# Approximate values from a learned model for materials that may not exist

P-3m1 SiTe2(0001) on Immm K2PtS2(001)
functional: ML-r2SCAN+rVV10 with HSE06 band edges
remark: this method failed a lab check
E_F − E_v at the interface: 0.43 eV

titanium nitride (100) [Fm-3m]/Ag2BaSnSe4(010) [I222]
functional: ML-r2SCAN+rVV10 with HSE06 band edges
remark: this method failed a lab check
E_F − E_v at the interface: 0.62 eV

gadolinium antimonide (100) [Fm-3m]/MgSe2(100) [Pa-3]
functional: ML-r2SCAN+rVV10 with HSE06 band edges
remark: this method failed a lab check; 4f levels left out
E_F − E_v at the interface: 1.25 eV

Y3Ge5(010) [Fdd2]/Cs2HgO2(001) [I4/mmm]
functional: ML-r2SCAN+rVV10 with HSE06 band edges
remark: this method failed a lab check
E_F − E_v at the interface: 2.73 eV

Yb3Si5(10-10) [P-62m]/strontium titanate (110) [Pm-3m]
functional: ML-r2SCAN+rVV10 with HSE06 band edges
remark: this method failed a lab check
E_F − E_v at the interface: 3.25 eV

AlTi4N3(0001) [P63/mmc]/iron disulfide (100) [Pa-3]
functional: ML-r2SCAN+rVV10 with HSE06 band edges
remark: this method failed a lab check
E_F − E_v at the interface: 1.95 eV

hafnium diboride (0001) [P6/mmm]/HoAuSn(110) [F-43m]
functional: ML-r2SCAN+rVV10 with HSE06 band edges
remark: this method failed a lab check; 4f levels left out
E_F − E_v at the interface: -0.06 eV

Ti3InN(111) [Pm-3m]/neodymium oxysulfide (0001) [P-3m1], coincidence cell 2
functional: ML-r2SCAN+rVV10 with HSE06 band edges
remark: this method failed a lab check; 4f levels left out
E_F − E_v at the interface: 3.20 eV

titanium monosilicide (210) [Pnma]/alumina(0001) [R-3c]
functional: ML-r2SCAN+rVV10 with HSE06 band edges
remark: this method failed a lab check
E_F − E_v at the interface: 3.89 eV

P-3m1 ZrTe2(0001) on C2/c SrGa4O7(100)
functional: ML-r2SCAN+rVV10 with HSE06 band edges
remark: this method failed a lab check
E_F − E_v at the interface: 2.09 eV

silver(111) [Fm-3m]/ZnO2H2(001) [P212121]
functional: ML-r2SCAN+rVV10 with HSE06 band edges
remark: this method failed a lab check
E_F − E_v at the interface: 3.20 eV

niobium nitride (100) [Fm-3m]/sodium yttrium sulfide (0001) [R-3m], coincidence cell 2
functional: ML-r2SCAN+rVV10 with HSE06 band edges
remark: this method failed a lab check
E_F − E_v at the interface: 1.94 eV

molybdenum ditelluride (001) [P21/m]/calcium stannate (01-12) [R-3]
functional: ML-r2SCAN+rVV10 with HSE06 band edges
remark: this method failed a lab check
E_F − E_v at the interface: 2.29 eV

nickel monoaluminide (110) [Pm-3m]/RbLuSe2(10-11) [R-3m]
functional: ML-r2SCAN+rVV10 with HSE06 band edges
remark: this method failed a lab check
E_F − E_v at the interface: 1.39 eV

ruthenium(0001) [P63/mmc]/MgAl2C2(0001) [P-3m1]
functional: ML-r2SCAN+rVV10 with HSE06 band edges
remark: this method failed a lab check
E_F − E_v at the interface: 0.93 eV

zirconium silicon sulfide (001) [P4/nmm]/beryllium selenide (110) [F-43m]
functional: ML-r2SCAN+rVV10 with HSE06 band edges
remark: this method failed a lab check
E_F − E_v at the interface: 1.59 eV